# ML estimates

Within ML-r²SCAN+rVV10, cubic Cu3Au(100) covered by cubic CoSi(100) (remark: this method failed a lab check) is found to have a work of separation of 3.32 J/m^2.
Pm-3m Ba3SnO(111) on P42/mnm TiO2(100) was studied in ML-r²SCAN+rVV10 (remark: this method failed a lab check), where its work of separation equals 1.69 J/m^2.
Within ML-r²SCAN+rVV10, orthorhombic CoAsS(010) covered by tetragonal Sr4As2O(001) (remark: this method failed a lab check) is found to have a work of separation of 0.92 J/m^2.
cubic GaAs(110) covered by tetragonal WSi2(001) was studied in ML-r²SCAN+rVV10 (remark: this method failed a lab check), where its work of separation equals 1.55 J/m^2.
Within ML-r²SCAN+rVV10, cubic PbSe(110) covered by L12 VRh3(110) (remark: this method failed a lab check) is found to have a work of separation of 2.50 J/m^2.
Within ML-r²SCAN+rVV10, monoclinic TaAs2(20-1) covered by tetragonal Nb4O5(100) (remark: this method failed a lab check) is found to have a work of separation of 2.81 J/m^2.
Within ML-r²SCAN+rVV10, Fm-3m VN(100) on Pmn21 Cu2MgSiSe4(110) (remark: this method failed a lab check) is found to have a work of separation of 0.64 J/m^2.
Within ML-r²SCAN+rVV10, cubic Ge(100) covered by trigonal HfS2(0001), coincidence cell 3 (remark: this method failed a lab check) is found to have a work of separation of 0.49 J/m^2.
monoclinic Pb2O3(100) covered by hexagonal Nb3S4(10-10) was studied in ML-r²SCAN+rVV10 (remark: this method failed a lab check), where its work of separation equals 1.94 J/m^2.
cubic SrMg(100) covered by tetragonal TiAl3(112) was studied in ML-r²SCAN+rVV10 (remark: this method failed a lab check), where its work of separation equals 1.82 J/m^2.
trigonal CaZn2As2(10-11) covered by orthorhombic Ca2Si(100) was studied in ML-r²SCAN+rVV10 (remark: this method failed a lab check), where its work of separation equals 1.15 J/m^2.
Within ML-r²SCAN+rVV10, hexagonal MoSe2(0001) covered by orthorhombic ZrGeTe4(010) (remark: this method failed a lab check) is found to have a work of separation of 0.23 J/m^2.
monoclinic TiO(20-1) covered by hexagonal Zr(10-11) was studied in ML-r²SCAN+rVV10 (remark: this method failed a lab check), where its work of separation equals 2.88 J/m^2.
Within ML-r²SCAN+rVV10, P-4m2 AlInAs2(100) [zincblende (110)] on P63mc ZnS(10-10) [4H polytype] (remark: this method failed a lab check) is found to have a work of separation of 0.70 J/m^2.
tetragonal SrMoO4(001) covered by rock-salt InTe(111) was studied in ML-r²SCAN+rVV10 (remark: this method failed a lab check), where its work of separation equals 0.36 J/m^2.
rock-salt PaAs(100) covered by fcc Ac(111) was studied in ML-r²SCAN+rVV10 (remark: this method failed a lab check), where its work of separation equals 1.67 J/m^2.